Estimated by a model fitted to DFT

{"formula": "wurtzite AlN", "case": "B on the Al sublattice adjacent to one Na atom in place of a host Al atom", "xc": "ML-predicted HSE06", "energy lowering upon pairing, B_Al(0) + Na_Al(-2) → B_Al–Na_Al(-2) [eV]": 0.38}